Estimates, from a fitted model

Columns: ML-estimated coefficient of thermal conductivity [W/m·K]; ML-estimated highest phonon frequency [cm-1]; ML-estimated melting point [kelvin]; ML-estimated Debye temperature [K]; ML-estimated shear modulus μ [GPa]
SrAg2SnSe4 | 0.49, 236, 1111, 164, 14.3
CaSe2 | 2.1, 268, 1358, 267, 26.3
Rb3Bi2I6Cl3 (P-3m1) | 0.24, 216, 785, 121, 6.8
K2HfTeO6 | 6.1, 833, 1988, 553, 101
ZnBiSeO | 1.2, 456, 1129, 213, 27.2
BaFSnBiS3 | 0.65, 371, 1053, 203, 19.5
YCu4.56Ga7.44 (I4/mmm) | 30, 265, 1021, 359, 55
TiGaSb | 19, 275, 1310, 330, 54
Cs2TeRu3Se8 | 1.0, 300, 1072, 169, 16.0
CuAsCl2O | 1.0, 757, 553, 206, 12.1
Ca4GdB3Se10 | 1.0, 773, 1220, 226, 17.8
Ca2.96Fe0.04Al2Si3O12H0.28 | 6.0, 1114, 1917, 814, 107
Nb3.2Si0.8 | 14, 334, 2316, 360, 88
RbBeBi | 4.4, 551, 1038, 189, 17.3
CsGa2AgS4 | 0.8, 406, 1149, 213, 14.9
Zn0.77Cd0.23S | 5.6, 337, 1693, 305, 28.1